Calculated results with some random noise added

- diamond cubic Si (Fd-3m), N_Si substitution: approximate HSE06 distance of the +1/0 level below the conduction band 0.92 eV
- monoclinic HfO2, Ca-on-Hf substitution as a nearest neighbour of interstitial Cu: approximate HSE06 ε(+1/0) referenced to the valence band edge 0.94 eV
- 4H-SiC, nearest-neighbour configuration of the O interstitial and Si at a site normally held by C: approximate HSE06 pair binding energy for a Fermi level at mid-gap 1.06 eV
- HfZrO4 (Pc), F_O-W_Hf complex, an ordered alloy: approximate HSE06 transition level for +1/0 relative to the VBM 4.19 eV